Predictions of a model fitted to DFT (not calculations):

| Crystal | Symmetry | System | Functional | Remark | Result |
|---|---|---|---|---|---|
| Ce2BC | C2/m, no. 12 | neutral Ce monovacancy (VCe), cerium-rich environment | ML-r2SCAN+rVV10 | - | E_form 2.83 eV |
| PSSe2 | P1, no. 1 | - | ML-DFT-r2SCAN | - | average electron effective mass 1.13 m₀ |
| C2/c Y2SiO5(10-1) on F-43m GaAs(100) | - | - | ML-r2SCAN+rVV10 with HSE06 band edges | - | valence-band edge of Y2SiO5 above that of GaAs -3.99 eV |
| RbTlFeCrAsO5(PO4) | Pnma, no. 62 | - | ML-r2SCAN+U | - | bulk modulus K 53 GPa |
| Si–InAs0.625P0.375 heterointerface, pseudomorphic on InP(110) | - | - | ML-HSE06 + SOC | this method failed a lab check | conduction-band edge of InAs0.625P0.375 above that of Si 0.15 eV |
| TiCu2Al/GaN (10-10) interface | - | - | ML-r2SCAN with HSE06 band edges | this method failed a lab check | φ_Bn 0.66 eV |
| fcc Sr | - | isolated Ru solute atom | ML-DFT-r2SCAN | - | solution enthalpy referenced to the pure solute element 1.26 eV |
| amorphous La0.9Be0.1O1.45 on GaN | - | - | ML-r2SCAN with hybrid band edges | a learned potential made the glass; this method failed a lab check | conduction-band edge of La0.9Be0.1O1.45 above that of GaN 1.75 eV |
| MgGa2SiN4 | I-42m, no. 121 | Ge substituting for Ga (GeGa) | ML-DFT-HSE06 | further charges may be stable | (+1/0) defect level above the top of the valence band 4.13 eV |
| C8H8N2O4S2 | P-1, no. 2 | - | ML-DFT-r2SCAN | - | E_f -0.30 eV/atom |
| NaNbO2F2 | P2_1, no. 4 | O monovacancy (VO), at the allowed chemical potentials that minimize its formation energy | ML-r2SCAN with HSE06 band edges | further charges may be stable | ΔH_f (E_F = E_VBM + E_g/2) -1.19 eV |
| VNiSb2O6 | P4mm, no. 99 | - | ML-r2SCAN+rVV10 | - | bulk modulus K 72 GPa |